Values estimated by a neural network for possibly hypothetical materials

- BaLiScSe3 (space group Cmcm): ML-r²SCAN r2SCAN electronic dielectric constant 6.34
- Ag4In5Na5S20Tl4Zn2 (space group I-4): ML-r²SCAN r2SCAN electronic dielectric constant 6.11
- HLiO4Se (space group P21/c): ML-r²SCAN clamped-ion dielectric permittivity ε(∞) 2.46
- O10SeSn4 (space group P-1): ML-r²SCAN r2SCAN electronic dielectric constant 4.51
- RbYMo3SeO7 (space group P3m1): ML-HSE06 clamped-ion dielectric permittivity ε(∞) 5.17
- Lu2B4O9 (space group Pc): ML-r²SCAN r2SCAN electronic dielectric constant 3.32
- Br5KSn2 (space group I4/mcm): ML-HSE06 clamped-ion dielectric permittivity ε(∞) 4.64
- I4Li2Pb (space group Fddd): ML-HSE06 clamped-ion dielectric permittivity ε(∞) 4.57
- Rb3Ba2W2O8(AsO4) (space group P1): ML-r²SCAN clamped-ion dielectric permittivity ε(∞) 2.75
- Rb2TaTe3 (space group P-1): ML-r²SCAN and r²SCAN+rVV10 clamped-ion dielectric permittivity ε(∞) 4.82
- FeNa4O3 (space group P-1): ML-r²SCAN+U+rVV10 and HSE06 clamped-ion dielectric permittivity ε(∞) 2.97
- Al7BiGa8P8Sb8 (space group P1): ML-r²SCAN r2SCAN electronic dielectric constant 11.5
- Cl16K8MgPb3 (space group C2/m): ML-r²SCAN r2SCAN electronic dielectric constant 2.76
- BrLi5O6 (space group C2/m): ML-HSE06 clamped-ion dielectric permittivity ε(∞) 3.20
- LiBa4WO4(CO3)2 (space group I-42m): ML-r²SCAN clamped-ion dielectric permittivity ε(∞) 3.62
- Bi7Ta3O18 (space group C2/m): ML-HSE06 clamped-ion dielectric permittivity ε(∞) 5.45
- Mg4P4Rb2Se8Sr2Zn (space group C2/m): ML-r²SCAN r2SCAN electronic dielectric constant 4.79
- CeCl6Mn (space group C2/m): ML-HSE06, on the structure from r²SCAN+U clamped-ion dielectric permittivity ε(∞) 3.63
- Ru11HClO47 (space group P1): ML-r²SCAN clamped-ion dielectric permittivity ε(∞) 4.05
- PbSO4 (space group Pnma): ML-HSE06 clamped-ion dielectric permittivity ε(∞) 3.28
- CeCu2Li2S4 (space group C2/m): ML-r²SCAN clamped-ion dielectric permittivity ε(∞) 8.2
- AlPaS4 (space group I41/amd): ML-HSEsol clamped-ion dielectric permittivity ε(∞) 7.73
- Ra(OH)Cl (space group Pnma): ML-r²SCAN clamped-ion dielectric permittivity ε(∞) 2.86
- Hf3P2Rb6S15V3 (space group C2/m): ML-r²SCAN r2SCAN electronic dielectric constant 5.32